compound & symmetry & system & theory & remark & result \\
\hline
hexagonal Ir2 Sn1 & P63/mmc & - & ML-hybrid DFT (HSE06) & - & predicted energy band gap 0.0 eV \\
amorphous Zr0.9La0.1O1.42N0.35 on Ge7Sn & - & - & ML-r²SCAN with hybrid band edges & a learned potential made the glass; this method failed a lab check & CBO (Zr0.9La0.1O1.42N0.35 − Ge7Sn) 2.2 eV \\
monoclinic Cu1 La1 Se2 & P21/c & Mg-on-Se substitution & ML-r²SCAN with HSE06 band edges & further charges may be stable & (0/-1) charge transition level above the VBM 1.4 eV \\
a-B0.7Hf0.3O1.65/4H-SiC heterojunction & - & - & ML-r²SCAN with hybrid band edges & a learned potential made the glass; this method failed a lab check & CBO (B0.7Hf0.3O1.65 − 4H-SiC) 2.1 eV \\
YAgSe2 & C2/m & (100) surface & ML-DFT (r2SCAN) & - & surface energy 0.3 J m-2 \\
triclinic In2 K1 O12 Se3 Tl1 W1 & P-1 & (111)-oriented surface & ML-DFT (r2SCAN) & - & surface energy 0.3 J m-2 \\
HfGe on AlSb(110) & - & - & ML-DFT (r2SCAN) & - & interfacial energy per unit area (γ_int) 1.0 J m-2 \\
W & - & dilute Sb solute & ML-DFT (r2SCAN) & - & enthalpy of solution from the pure element 2.2 eV \\
monoclinic S1 Se1 Si1 & P21/c & N-on-S substitution & ML-hybrid DFT (HSE06) & further charges may be stable & (0/-1) charge transition level above the VBM 1.0 eV \\
orthorhombic Ni2 Rh1 Sc6 & Immm & (013)-oriented surface & ML-DFT (r2SCAN) & - & surface energy 1.5 J m-2 \\
rhombohedral F6 Ge1 Mg1 & R-3 & - & ML-DFT (r2SCAN) & without LO-TO splitting & highest-frequency Γ mode without LO–TO splitting 652 1/cm \\
tetragonal Ca2 Ir1 O6 Zn1 & I4/m & - & ML-hybrid DFT (HSE06) & - & predicted energy band gap 1.8 eV \\
melt-quenched amorphous Sc–Al–O–N (38.3 at.% Sc, 4.3 at.% Al, 44.8 at.% O and 12.6 at.% N) & - & - & an ML model of a learned potential & - & mass density (ρ) 3.8 g cm⁻³ \\
rhombohedral Ga3 Re5 V1 & R-3 & (10-14)-oriented surface & ML-DFT (r2SCAN) & - & workfunction 4.6 eV \\
BeAl2C2 & R3m & (11-20) surface & ML-DFT (r2SCAN) & - & ionization potential (IP) 4.8 eV \\
monoclinic Cu1 O5 Si2 & C2/m & for T = 300 K & ML-r²SCAN+U & - & isotopically pure lattice thermal conductivity 5 W/(m K) \\